Predictions of a model fitted to DFT for materials that may not exist (not first-principles results).

Calculations on Rb3PbF6 (P2_1/c) with ML-r²SCAN yield a hole mass of 8.4 m_e. With ML-r2SCAN+U, we obtain for Ag2ZnGaF7 (Imma) a hole mass of 18.8 m_e. With ML-r²SCAN, we obtain for Sr4PbO5 (I4) a hole mass of 0.99 m_e. With ML-r2SCAN+rVV10, we obtain for NaCuCl3 (Cm) a hole mass of 5.0 m_e. With ML-r²SCAN, we obtain for Na3CaMg3AlBr14 (R-3m) a hole mass of 3.8 m_e. Calculations on Na2CuAlO4 (P2/m) with ML-r²SCAN yield a hole mass of 2.26 m_e. Calculations on KMgPH2 (P4/mmm) with ML-r²SCAN yield a hole mass of 0.72 m_e. Calculations on Ag3NbTe3Se (R3m) with ML-r2SCAN+rVV10 yield a hole mass of 0.50 m_e. Calculations on BaCu2ThS4 (C2/m) with ML-r²SCAN yield a hole mass of 1.25 m_e. Calculations on U3Ti2V2CrO16 (R32) with ML-r2SCAN+U yield a hole mass of 8.8 m_e. Calculations on Ba2Si2Se5 (P2_1/c) with ML-r2SCAN+rVV10 yield a hole mass of 1.77 m_e. Calculations on K2FeN3 (C2/c) with ML-r2SCAN+U yield a hole mass of 3.10 m_e. Calculations on Fe2V3O10 (P21/m) with ML-r2SCAN+U yield a hole mass of 13.8 m_e. Calculations on Li4MnCr3O8 (P2/m) with ML-r2SCAN+U yield a hole mass of 5.1 m_e. Calculations on KGaS2 (C2/c) with ML-r2SCAN+rVV10 yield a hole mass of 1.78 m_e. Calculations on LiLaHgMoO9 (C2/c) with ML-r²SCAN yield a hole mass of 7.2 m_e. Calculations on Ba2Ag2ZrS5 (C2/m) with ML-r2SCAN, without spin-orbit coupling, averaged at 300 K, over all directions yield a mean hole mass of 0.70 mₑ. Calculations on Rb3KTl4Cl8 (R-3m) with ML-r2SCAN+rVV10 yield a hole mass of 2.90 m_e. With ML-HSE06 with spin-orbit coupling where it matters, averaged at 300 K, we obtain for MgCd7Te8 (F-43m) a mean hole mass in HSE06 of 0.61 mₑ. With ML-r²SCAN, we obtain for Cs2NaMn(CN)6 (P2_1/c) a hole mass of 13.2 m_e. Calculations on Ba2GdBO5 (P2_1/c) with ML-r²SCAN yield a hole mass of 5.5 m_e. Calculations on K2Ba3NaNb2CuF18 (P312) with ML-r²SCAN yield a hole mass of 48 m_e. With ML-r2SCAN+rVV10, we obtain for ZnAl2Te4 (P-42m) a hole mass of 0.60 m_e. With ML-r2SCAN+rVV10, we obtain for RbZnGaCl4 (P2_1/m) a hole mass of 1.92 m_e.